Estimated by a model fitted to DFT

crystal; symmetry; case; functional; association energy (As(Hf)^{+} + Si(Hf)^{0} ⇌ (As(Hf)-Si(Hf))^{+}, isolated defects minus complex) [eV]
monoclinic HfO2; P21/c; As on Hf's site next to Si on Hf's site; surrogate HSE06; 0.71